Surrogate-model predictions

Q: What does ML-predicted r2SCAN+rVV10 give for the RbSmO<sub>2</sub>(10-14) (R-3m)/ZnTe(110) (F-43m) interface?
A: The W<sub>sep</sub> is 0.47 J/m^2.

Task: estimate the ML-predicted r2SCAN+rVV10 result for the MgAg(111) (Pm-3m)/In(101) (I4/mmm) interface.
Answer: W<sub>sep</sub> 1.58 J/m^2

Task: estimate the ML-predicted r2SCAN+rVV10 result for I4/mmm TiAl3(112) on P21/c MoO2(10-1).
Answer: W<sub>sep</sub> 2.77 J/m^2

Q: What does ML-predicted r2SCAN+rVV10 give for C2/m Sr2Ru3O10(100) on I4/mcm TiSb2(112)?
A: The W<sub>sep</sub> is 2.47 J/m^2.

Q: What does ML-predicted r2SCAN+rVV10 give for the Pa(101) (I4/mmm)/LaCuO<sub>2</sub>(01-12) (R-3m) interface (remark: this method failed a lab check: work of separation)?
A: The W<sub>sep</sub> is 3.12 J/m^2.

Q: What does ML-predicted r2SCAN+rVV10 give for the IrO<sub>2</sub>(101) (P4<sub>2</sub>/mnm)/TiIr<sub>3</sub>(100) (Pm-3m) interface?
A: The W<sub>sep</sub> is 4.66 J/m^2.

Task: estimate the ML-predicted r2SCAN+rVV10 result for R-3m Bi4Se3(0001) on Fm-3m TiN(100).
Answer: W<sub>sep</sub> 0.65 J/m^2

Q: What does ML-predicted r2SCAN+rVV10 give for the Nb<sub>2</sub>AlC(0001) (P6<sub>3</sub>/mmc)/SrBr<sub>2</sub>(100) (P4/n) interface (remark: this method failed a lab check: work of separation)?
A: The W<sub>sep</sub> is 0.98 J/m^2.

Task: estimate the ML-predicted r2SCAN+rVV10 result for the NdCd(110) (Pm-3m)/Hf(0001) (P6<sub>3</sub>/mmc) interface.
Answer: W<sub>sep</sub> 2.62 J/m^2

Q: What does ML-predicted r2SCAN+rVV10 give for Ru(0001) on WSi2(101) (molybdenum disilicide structure) (remark: this method has passed no lab check, and failed one on pairs that react)?
A: The W<sub>sep</sub> is 4.6 J/m^2.

Task: estimate the ML-predicted r2SCAN+rVV10 result for the ScB<sub>2</sub>(10-11) (P6/mmm)/CuPN<sub>2</sub>(100) (I-42d) interface (remark: this method failed a lab check: work of separation).
Answer: W<sub>sep</sub> 2.88 J/m^2

Task: estimate the ML-predicted r2SCAN+rVV10 result for Fm-3m KCl(100) on Fm-3m KBr(100).
Answer: W<sub>sep</sub> 0.4 J/m^2

Task: estimate the ML-predicted r2SCAN+rVV10 result for the LaCuO<sub>2</sub>(01-12) (R-3m)/CuGaS<sub>2</sub>(110) (I-42d) interface.
Answer: W<sub>sep</sub> 0.61 J/m^2

Task: estimate the ML-predicted r2SCAN+rVV10 result for the MgCu<sub>2</sub>(110) (Fd-3m)/MgTa<sub>2</sub>O<sub>6</sub>(101) (P4<sub>2</sub>/mnm) interface (remark: this method failed a lab check: work of separation).
Answer: W<sub>sep</sub> 1.04 J/m^2

Task: estimate the ML-predicted r2SCAN+rVV10 result for the MoSi<sub>2</sub>(001) (molybdenum disilicide structure)/Cd(0001) interface (remark: this method has passed no lab check, and failed one on pairs that react).
Answer: W<sub>sep</sub> 1.46 J/m^2

Task: estimate the ML-predicted r2SCAN+rVV10 result for the AlAs(110) (F-43m)/KO(110) (Cmce) interface.
Answer: W<sub>sep</sub> 0.8 J/m^2

Task: estimate the ML-predicted r2SCAN+rVV10 result for the TiAl<sub>3</sub>(001) (I4/mmm)/ZnCr<sub>2</sub>O<sub>4</sub>(100) (Fd-3m) interface (remark: this method failed a lab check: work of separation).
Answer: W<sub>sep</sub> 2.92 J/m^2

Q: What does ML-predicted r2SCAN+rVV10 give for the Sr<sub>2</sub>TiO<sub>4</sub>(001) (K2NiF4 structure)/Mo(110) interface (remark: this method failed a lab check: a work of adhesion's change between two substrates)?
A: The W<sub>sep</sub> is 1.32 J/m^2.

Q: What does ML-predicted r2SCAN+rVV10 give for Fm-3m Ir(111) on P63/mmc SrCuAs(10-10) (remark: this method failed a lab check: work of separation)?
A: The W<sub>sep</sub> is 2.01 J/m^2.

Task: estimate the ML-predicted r2SCAN+rVV10 result for the HfSiO<sub>4</sub>(101) (I4<sub>1</sub>/amd)/CuRhO<sub>2</sub>(10-14) (R-3m) interface.
Answer: W<sub>sep</sub> 0.87 J/m^2

Task: estimate the ML-predicted r2SCAN+rVV10 result for the Si-terminated V<sub>3</sub>Si(111) (A15 structure)/Rh(111) interface (remark: this method has passed no lab check, and failed one on pairs that react).
Answer: W<sub>sep</sub> 5.05 J/m^2

Task: estimate the ML-predicted r2SCAN+rVV10 result for P4/mmm NbIr(110) on P63/mmc BaAgP(10-10) (remark: this method failed a lab check: work of separation).
Answer: W<sub>sep</sub> 2.13 J/m^2

Q: What does ML-predicted r2SCAN+rVV10 give for Fm-3m Au(110) on I4/mmm OsAl2(001) (remark: this method failed a lab check: work of separation)?
A: The W<sub>sep</sub> is 3.18 J/m^2.

Task: estimate the ML-predicted r2SCAN+rVV10 result for Fddd RuGa2(001) on Fm-3m LiI(110).
Answer: W<sub>sep</sub> 0.9 J/m^2

Q: What does ML-predicted r2SCAN+rVV10 give for the NiSi<sub>2</sub>(111) (Fm-3m)/SrCN<sub>2</sub>(11-20) (R-3m) interface (remark: this method failed a lab check: work of separation)?
A: The W<sub>sep</sub> is 1.05 J/m^2.

Task: estimate the ML-predicted r2SCAN+rVV10 result for the ZnF<sub>2</sub>(100) (rutile structure)/Al(001) interface (remark: this method has passed no lab check, and failed one on pairs that react).
Answer: W<sub>sep</sub> 1.18 J/m^2

Task: estimate the ML-predicted r2SCAN+rVV10 result for the Nb<sub>3</sub>Pt(110) (Pm-3n)/Rh<sub>2</sub>O<sub>3</sub>(001) (Pbcn) interface (remark: this method failed a lab check: work of separation).
Answer: W<sub>sep</sub> 5.33 J/m^2

Task: estimate the ML-predicted r2SCAN+rVV10 result for the SrTiO<sub>3</sub>(110) (Pm-3m)/CsICl<sub>2</sub>(01-12) (R-3m) interface.
Answer: W<sub>sep</sub> 0.42 J/m^2

Q: What does ML-predicted r2SCAN+rVV10 give for the TiRu(111) (Pm-3m)/Na<sub>3</sub>As(0001) (P6<sub>3</sub>/mmc) interface (remark: this method failed a lab check: work of separation)?
A: The W<sub>sep</sub> is 1.44 J/m^2.

Q: What does ML-predicted r2SCAN+rVV10 give for the ZrRu(100) (Pm-3m)/K<sub>3</sub>AuO(100) (Pm-3m) interface (remark: this method failed a lab check: work of separation)?
A: The W<sub>sep</sub> is 1.13 J/m^2.

Task: estimate the ML-predicted r2SCAN+rVV10 result for the Ta<sub>2</sub>N(11-2-1) (P-31m)/Th<sub>3</sub>P<sub>4</sub>(110) (I-43d) interface (remark: this method failed a lab check: work of separation).
Answer: W<sub>sep</sub> 2.56 J/m^2

Task: estimate the ML-predicted r2SCAN+rVV10 result for Pm-3m Ti3AlN(100) on Fm-3m TiC(100).
Answer: W<sub>sep</sub> 2.83 J/m^2